{"formula": "amorphous SiO₂–HfO₂ dielectric stack incorporating a layer of Zr–Pr–O with cation fractions of 75% Zr and 25% Pr", "xc": "ML-r²SCAN", "remark": "a learned potential made the glass; this method failed a lab check; the HfO2 is largely crystalline", "gate threshold voltage shift [V]": -0.240}
{"formula": "YPt₂Sn(11-20) surface", "sg": "P6₃/mmc, No. 194", "xc": "ML-r²SCAN", "vacuum work function [eV]": 4.09}
{"formula": "CsTlEr₄Ta₂W₄O₂₄", "sg": "C2, No. 5", "xc": "ML-PBE0", "static k value": 15.7}
{"formula": "C₉H₉N₃O₄", "sg": "P-1, No. 2", "case": "antisite carbon on the nitrogen sublattice", "xc": "ML-r²SCAN with HSE06 band edges", "remark": "further charges may be stable", "acceptor ionization energy (0/-) [eV]": 2.07}
{"formula": "cubic Cu(100) contact on monoclinic Cu₂GeSe₃(010)", "xc": "ML-r²SCAN+rVV10 with HSE06 band edges", "remark": "this method failed a lab check", "electron Schottky barrier [eV]": -0.04}
{"formula": "Y₈W₁₁O₄₆(100) surface", "sg": "P2, No. 3", "case": "from the bulk band edges", "xc": "ML-r²SCAN", "ionisation energy [eV]": 6.39}
{"formula": "GaTi₈Ge₄Se₈(11-20) surface", "sg": "R-3m, No. 166", "xc": "ML-r²SCAN", "vacuum work function [eV]": 4.57}
{"formula": "Ca₃Bi₃As₈", "sg": "R-3m, No. 166", "xc": "ML-r²SCAN", "B0 [GPa]": 45.3}
{"formula": "Ni4Sn", "sg": "P-1", "case": "(101) surface", "xc": "ML-r²SCAN", "vacuum work function [eV]": 4.55}
{"formula": "AuIn2 on In2AsP(110)", "xc": "ML-r²SCAN with HSE06 band edges", "remark": "this method failed a lab check", "electron Schottky barrier [eV]": 0.05}
{"formula": "hafnium (Hf)", "sg": "P6₃/mmc, No. 194", "case": "dilute-limit Rh incorporation", "xc": "ML-r²SCAN", "dissolution energy from the elemental solute [eV]": -0.20}
{"formula": "SiC(111)A [F-43m]/orthorhombic BiCuS₂(001)", "xc": "ML-r²SCAN+rVV10", "remark": "this method failed a lab check", "work of separation per unit area [J/m^2]": 2.43}
{"formula": "Mg₈Be₆Zn₅S₁₉", "sg": "P-1, No. 2", "xc": "ML-r²SCAN", "static k value": 7.8}
{"formula": "β-Al₁.₅Ga₀.₅O₃/β-Al₀.₅In₀.₂₅Ga₁.₂₅O₃ heterojunction, pseudomorphic on β-Ga₂O₃(−201)", "xc": "an ML model of a dielectric-dependent hybrid with spin–orbit coupling", "remark": "this method failed a lab check", "conduction band offset (β-Al₀.₅In₀.₂₅Ga₁.₂₅O₃ relative to β-Al₁.₅Ga₀.₅O₃) [eV]": -0.93}
{"formula": "Ru11HClO47", "sg": "P1", "case": "O vacancy", "xc": "ML-DD-RSH-CAM", "remark": "further charges may be stable", "(+/0) defect level above the top of the valence band [eV]": 2.19}
{"formula": "C₁₅H₁₈N₂O₂", "sg": "P1, No. 1", "xc": "ML-r²SCAN", "r2SCAN electronic dielectric constant": 2.72}